Estimates for ideal, clean interfaces

CoSi(100) [P2_13] with a Co2AlSi2(11-20) [P-3m1] overlayer by ML-predicted r2SCAN+rVV10 -> ideal work of separation 3.2 J/m2
Bi2Te2Se(0001) [R-3m] with a ZnS(111)A [F-43m] overlayer by ML-predicted r2SCAN+rVV10 -> ideal work of separation 0.24 J/m2
P-6m2 MoP(10-11) on P42/mmc PtS(110) by ML-predicted r2SCAN+rVV10 (remark: this method failed a lab check: work of separation) -> ideal work of separation 2.34 J/m2
ZnSb2O6(100) [P4_2/mnm] with a MgCN2(11-20) [R-3m] overlayer by ML-predicted r2SCAN+rVV10 -> ideal work of separation 0.94 J/m2